ML-r²SCAN+rVV10 with HSE06 band edges gives a N-on-O substitution (N_O) in Bi6TeO12 in R-3 (in the growth environment that most promotes this defect) (remark: further charges may be stable) a formation energy (E_F = E_g/2) of 3.13 eV.

ML-r²SCAN+rVV10 with HSE06 band edges predicts that Ge on In's site in CdIn2GeP4 in I-42m (in the growth that favours it most) (remark: further charges may be stable) has a formation energy (E_F = E_g/2) of 0.25 eV.